Estimated by a model fitted to DFT

## cubic SrF2(110)/rhombohedral BiFeO3(11-20) stack
ML-predicted r2SCAN+rVV10 results
work of separation: 1.03 J/m²

## tetragonal Ti5Te4(100)/orthorhombic YAlO3(100) stack
ML-predicted r2SCAN+rVV10 results
remark: this method failed a lab check: work of separation
work of separation: 0.91 J/m²

## P63/mmc Ta2AlC(0001) on I4/mcm CuAl2(110)
ML-predicted r2SCAN+rVV10 results
work of separation: 4.11 J/m²

## monoclinic ScAl3N4(010) [wurtzite (11-20)]/tetragonal SrCu2O2(100) stack
ML-predicted r2SCAN+rVV10 results
work of separation: 2.19 J/m²

## L12 Ni3Si(100)/fcc Pd(111) stack
ML-predicted r2SCAN+rVV10 results
work of separation: 4.73 J/m²

## Pnma LaYO3(001) on I4/mmm Ba2SnO4(001)
ML-predicted r2SCAN+rVV10 results
work of separation: 0.78 J/m²

## fcc Au(110)/tetragonal GeO2(110) stack
ML-predicted r2SCAN+rVV10 results
remark: this method failed a lab check: work of separation
work of separation: 0.94 J/m²

## cubic CsCl(110)/cation-ordered rock-salt Li3NbO4(110) stack
ML-predicted r2SCAN+rVV10 results
work of separation: 0.55 J/m²